At the ML-DFT (r2SCAN) level, Hf<sub>2</sub>Mg<sub>3</sub>In<sub>3</sub> (R3m, no. 160) shows a −Re(ε)/Im(ε) at a wavelength of 633 nm of 0.02. At the ML-DFT (r2SCAN) level, ordered Cd<sub>0.5</sub>Hg<sub>0.5</sub>S (Fdd2, no. 43) shows an E<sub>CB2</sub> − E<sub>CB1</sub> of 1.92 eV. According to ML-r2SCAN+rVV10 and r2SCAN, U<sub>3</sub>TeAt<sub>7</sub> (P3m1, no. 156) has a max. thickness-mode k² of 0.52 %. According to ML-r2SCAN+rVV10, CsAtBr<sub>2</sub> (R-3m, no. 166) has an ab-plane effective electron mass of 2.41 m_e. According to ML-r2SCAN+U, Sr3Sn2MoO9 (P-3m1) has a transverse speed of sound of 3.66 km s⁻¹. At the ML-DFT (r2SCAN) level, Y3MnB4 (Pbca) shows a second-order elastic constant C<sub>11</sub> of 246 GPa. At the ML-DFT (r2SCAN) level, NbCr<sub>2</sub> (Fd-3m, no. 227) shows a smallest eigenvalue of the unscreened plasma frequency tensor of 3.79 eV. According to ML-r2SCAN+rVV10 with HSE06 band edges, a Sb<sub>i</sub> center in Ga<sub>2</sub>AlSb<sub>3</sub> (I-4m2, no. 119) (remark: further charges may be stable) has a (0/-) defect level below the bottom of the conduction band of 0.50 eV. According to ML-r2SCAN+rVV10 shifted to the HSE06 gap, La<sub>2</sub>Se<sub>2</sub>S (C2/m, no. 12) has a birefringence at 589 nm of 0.073. At the ML-DFT (r2SCAN) level, Fr<sub>2</sub>Y<sub>2</sub>S<sub>3</sub>O<sub>10</sub> (P2<sub>1</sub>/c, no. 14) shows an estimated minimum direct energy gap of 4.86 eV. At the ML-DFT (r2SCAN) level, non-crystalline Nb<sub>45</sub>Si<sub>44</sub>P<sub>11</sub> (remark: a learned potential made the glass) shows an average CN of 10.6. At the ML-r2SCAN+rVV10 level, GaCu<sub>11</sub>Ni<sub>6</sub>Ag<sub>6</sub> (Fmmm, no. 69) shows a second-order elastic constant C<sub>44</sub> of 65.8 GPa. At the ML-DFT (r2SCAN) level, Gd<sub>3</sub>SrZn (C2/m, no. 12) shows an ω<sub>p</sub>,max of 1.92 eV. At the ML-r2SCAN+rVV10 shifted to the HSE06 gap level, Ba<sub>3</sub>YAs<sub>3</sub> (Pnma, no. 62) shows a refractive index n (λ → ∞) of 2.85. At the ML-DFT (r2SCAN) level, BaSc6GaCo3Ge8 (I4mm) shows an ε<sub>1</sub> at 633 nm of 5.5. At the ML-DFT (r2SCAN) level, YCo<sub>7</sub>Ga<sub>3</sub> (I4/mmm, no. 139) shows a magnetic polarization J of 0.837 T.